Machine-learned estimates follow: all values approximate what the named method would give, and none is a calculation or measurement. Some random noise has been added.

System: the complex formed by the Hf interstitial and a Mg-on-Ce substitution (Hf_i–Mg_Ce) in ceria (CeO2) (#225); functional: estimated hybrid DFT (HSE06); binding energy Eb for neutral pair from neutral constituents (> 0 is attractive): 5.2 eV.
Within estimated hybrid DFT (HSE06), the E_bind for neutral pair from neutral constituents (energy released on pairing) for Pt on Mo's site next to Se on S's site in 2H-MoS2 (P63/mmc) comes to about 0.4 eV.
The estimated hybrid DFT (HSE06) result for the binding energy (positive if they attract) (between neutral defects) of a gold substitutional on silicon complexed with a chlorine interstitial in 3C-SiC (F-43m) is 1.9 eV.
Within the estimated hybrid DFT (HSE06) approximation, the E$_{bind}$ (neutral pair from neutral constituents, energy cost of separating the pair) for P on the O site paired with a vanadium interstitial in α-OSn takes the value about 1.1 eV.
Estimated hybrid DFT (HSE06) predicts the pair binding energy (neutral defects, isolated defects minus complex) for the (O_C + Bi_C) complex in C (Fd-3m) to be 2.9 eV.
In the estimated hybrid DFT (HSE06) description of Ni on B's site next to Zn on B's site in BN (F-43m), the binding energy (positive if they attract) (between neutral defects) is 0.6 eV.
We report the estimated hybrid DFT (HSE06) association energy (energy cost of separating the pair) for neutral defects for the Co_Al–Sb_O complex in θ-Al2O3 (C2/m, #12) as 0.8 eV.
Within the estimated hybrid DFT (HSE06) approximation, the binding energy (positive if they attract) (between neutral defects) for the Zr_Al–N_i center in theta-Al2O3 takes the value about 4.81 eV.
With the estimated hybrid DFT (HSE06) functional, the binding energy (positive if they attract) (between neutral defects) for C on O's site next to F on O's site in cubic Sc2O3 (Ia-3) works out to 3.2 eV.
If you need the pairwise binding energy for a single sodium atom replacing Mo with an extra chlorine atom on the monolayer as its nearest neighbour in 1L MoSe2 (remark: all defects neutral), estimated hybrid DFT (HSE06) gives about 0.53 eV.
Estimated hybrid DFT (HSE06) predicts the pair binding energy (positive means attraction) for neutral pair from neutral constituents for a Bi substitutional on O neighboring a P substitutional on La in hexagonal La2O3 to be about 4.08 eV.
Within estimated hybrid DFT (HSE06), the E_bind for neutral defects (> 0 is attractive) for a vanadium-for-lanthanum substitution adjacent to the platinum interstitial in hexagonal La2O3 (P-3m1) comes to 1.92 eV.
Property: binding energy (positive if they attract) (between neutral defects); system: Bi on Se's site next to P on Se's site in zinc-blende ZnSe (F-43m); estimated hybrid DFT (HSE06) value: about 0.69 eV.
Entry for the lithium-platinum pair (Li_i–Pt_i) in 4H-SiC: estimated hybrid DFT (HSE06) complex binding energy (neutral defects, isolated defects minus complex) = 2.0 eV.
System: a pair made of the hydrogen interstitial and gold on the gallium site in zinc blende GaP (F-43m); functional: estimated hybrid DFT (HSE06); Eb for neutral pair from neutral constituents (positive = bound): 2.74 eV.
The association energy for neutral pair from neutral constituents (positive means attraction) that estimated hybrid DFT (HSE06) assigns to P on O's site next to interstitial N in ceria (CeO2) (Fm-3m) is 3.2 eV.
Question: For Y on Zn's site next to interstitial Cr in ZnTe (F-43m), what is the binding energy (positive if they attract) (between neutral defects) in estimated hybrid DFT (HSE06)? Answer: about 0.87 eV.
